crystal; theory; free energy of solute segregation to grain boundaries [eV]
In in the Ti matrix (T = 650 K); ML-r2SCAN meta-GGA; -0.23
Rh in the Cu matrix (T = 550 K); ML-r2SCAN meta-GGA; -0.13
O in the Au matrix (T = 600 K); ML-r2SCAN meta-GGA; -0.37
Mn in Au at 500 K; ML-r2SCAN meta-GGA; -0.05
K in Pd at 550 K; ML-r2SCAN meta-GGA; -0.98
P in Cu at 550 K; ML-r2SCAN meta-GGA; -0.87
Zn in Ru at 850 K; ML-r2SCAN meta-GGA; -0.46
Pt in the Au matrix (T = 550 K); ML-r2SCAN meta-GGA; -0.06
Mg in Ti at 850 K; ML-r2SCAN meta-GGA; -0.17
O in the Cu matrix (T = 750 K); ML-r2SCAN meta-GGA; -0.81
Y-doped hcp-Co at 750 K; ML-r2SCAN meta-GGA; -1.36
Li in the Rh matrix (T = 850 K); ML-r2SCAN meta-GGA; -0.26
Te in Ni at 650 K; ML-r2SCAN meta-GGA; -0.93
Cd in the Cu matrix (T = 450 K); ML-r2SCAN meta-GGA; -0.52
Bi in the Mo matrix (T = 800 K); ML-r2SCAN meta-GGA; -1.61
I in Au at 600 K; ML-r2SCAN meta-GGA; -0.69
Ni in the Ti matrix (T = 600 K); ML-r2SCAN meta-GGA; -0.63
Ir in the Ni matrix (T = 400 K); ML-r2SCAN meta-GGA; -0.23
Au in the Al matrix (T = 900 K); ML-r2SCAN meta-GGA; -0.43
Tl in the Ru matrix (T = 650 K); ML-r2SCAN meta-GGA; -0.96
Tc in Pt at 800 K; ML-r2SCAN meta-GGA; 0.02
Hf in the Ni matrix (T = 900 K); ML-r2SCAN meta-GGA; -0.87
Mg in the Ru matrix (T = 600 K); ML-r2SCAN meta-GGA; -0.58
As in Al at 600 K; ML-r2SCAN meta-GGA; -0.48